ML estimates for known or invented materials (not calculations).

ML-DFT (r2SCAN) run on CeNb2Bi (space group I212121) finished: mass density = 9.4 g/cc
ML-DFT (r2SCAN) run on LaBiPb (space group P63/mmc) finished: E_coh per atom = 3.72 eV atom⁻¹